According to ML-HSE06, a H interstitial (Hᵢ) in monoclinic Bi₃InSn₂Se₈ [C2/m] (remark: further charges may be stable) has a trap level Et − Ev (+1/0) of 0.65 eV.

At the ML-DD-RSH-CAM level, Se on As's site in GeSi2As3 [C2/m] (remark: further charges may be stable) shows a trap level Et − Ev (+1/0) of 1.22 eV.

According to ML-r2SCAN with HSE06 band edges, a native O interstitial (Oᵢ) in trigonal Ba₇CaTa₃₂O₈₈ [P312] (remark: further charges may be stable) has a trap level Et − Ev (+1/0) of 1.36 eV.

According to ML-HSE06, Zr on the In site (ZrIn) in orthorhombic InAgSe₂ [P2₁2₁2₁] (remark: further charges may be stable) has a trap level Et − Ev (+1/0) of 1.09 eV.